Calculated results with some random noise added

Task: estimate the approximate hybrid DFT (HSE06) result for the Y-F pair (YHf–FO) in ferroelectric orthorhombic hafnium(IV) oxide.
Answer: binding energy (positive if they attract) (F_O(+1) + Y_Hf(0) → F_O–Y_Hf(+1)) 0.5 eV